Rough figures, taken from calculations and perturbed at random.

With the approximate r2SCAN+rVV10 with HSE06 band edges functional, the ΔE_v (Sb2Te2Se relative to In2Se3-oct) for In2Se3-oct/Sb2Te2Se bilayer (remark: unreliable, as it has next to no gap; this method failed a lab check: barrier for holes) works out to about 1.0 eV.
Result for Li on Zn's site next to N on O's site in InGaZnO4 (P2/m, an ordered alloy), approximate HSE06 level, metastable charge-state transition level (1+/0) referenced to the VBM: 1.7 eV.
Using approximate r2SCAN (VASP, relaxed), we find that the change in electron Schottky barrier height for S_Ge in the film at the a-Ti0.50Ge0.50/Ge interface (sample 2, site 7, neighbors: 4 Ti, 1 Ge) is 0.0 eV.
Estimated migration energy (E_m) for three-dimensional transport for migration of the Sn_{Ni}–Vac_{Ni} pair in nickel (Ni) (approximate r²SCAN): about 1.47 eV.
What does approximate HSE06 give for the charge-state transition level (1−/2−) under the CBM of the scandium-fluorine pair (Sc_{Hf}–F_{i}) in m-hafnium dioxide (remark: the host may rearrange around Sc_Hf–F_i(-1); Sc_Hf–F_i can rearrange into a lower defect)? about 3.65 eV.
For migration of the Si_{Ag}–Vac_{Ag} pair in metallic silver (Ag), the vacancy formation energy at the approximate r²SCAN level of theory is 0.59 eV.
Result for phosphorene/PbBi2Te4 bilayer (remark: this method failed a lab check: barrier for holes), approximate r2SCAN+rVV10 with HSE06 band edges level, ΔE_v (PbBi2Te4 relative to phosphorene): -0.26 eV.
Using approximate HSE06, we find that the binding energy of the complex for neutral pair from neutral constituents (energy released on pairing) for Si on Ge's site next to Si on Ge's site in diamond-cubic Ge (Fd-3m) is about 0.1 eV.
Question: For Pa-3 MgTe2(100) on Pna21 CdP2(010), what is the ΔE_v (MgTe2 relative to CdP2) in approximate r2SCAN+rVV10 with HSE06 band edges? Answer: about 0.45 eV.
The interfacial work of separation for Pm-3m VTc(100) on P6/mmm LaZn5(11-21), according to approximate r2SCAN+rVV10, is 4.12 J/m2.
The approximate r2SCAN+rVV10 with HSE06 band edges value of the ΔE_v (Ca3Ti2O7 relative to Si3N4) for the Ruddlesden-Popper Ca3Ti2O7(100)/trigonal Si3N4(10-10) heterointerface is about -1.4 eV.
